Note: every value here is a machine-learned estimate of the named method's result; none was calculated or measured. Some random noise has been added.

Estimated hybrid DFT (HSE06) binding energy of the complex for neutral defects (positive = bound) for the Ru–Cd complex (Ru_B–Cd_B) in cubic BN (boron nitride) (F-43m): 0.7 eV.
For one Se atom in place of a host Si atom at the interface of Cu (fcc) on Si(001) (remark: an idealized interface), the dopant segregation energy (best interface site relative to the semiconductor interior, negative if the interface is preferred) expected from estimated DFT (r2SCAN) is -1.5 eV.
Within estimated hybrid DFT (HSE06), the E_b (positive means attraction) for neutral defects for the lanthanum-lithium pair (La_{Hf}–Li_{i}) in o-hafnium oxide (Pca21) comes to 5.3 eV.
The estimated r2SCAN+rVV10 value of the work of separation (relaxed, with the impurity staying on whichever surface gives the lower energy) for the Mg(0001)/NbC(001) (rock salt type) stack with an amount of O equivalent to 0.92 ML between the layers (remark: this method has passed no lab check, and failed one on pairs that react) is 1.13 J/m2.
